Estimates for ideal, clean interfaces

{"compound": "V(110) deposited on Zr5Te6(11-20)", "method": "surrogate r2SCAN+rVV10", "separation work [J/m²]": 2.77}
{"compound": "P-3m1 Ta2C(0001) on P63mc PbI2(0001)", "method": "surrogate r2SCAN+rVV10", "remark": "this method failed a lab check: work of separation", "separation work [J/m²]": 0.74}